ML estimates for possibly hypothetical materials (not calculations):

MgY on Ge(001) | ML-r²SCAN | interfacial energy γ -1.75 J/m^2
Cd2BTe3I (P21), temperature: 300 | ML-r²SCAN+rVV10 | κL (avg., isotopically pure, 300 K, r2SCAN-BTE) 0.84 W/m·K